ML estimates for real and hypothetical materials (not calculations)

Formula & Method & Remark & Young modulus [GPa] \\
\hline
Ga–Sn–Zn–O glass (19.7 at.% Ga, 15.6 at.% Sn, 1.9 at.% Zn and 62.8 at.% O) & ML-r²SCAN+rVV10 & a learned potential made the glass & 128 \\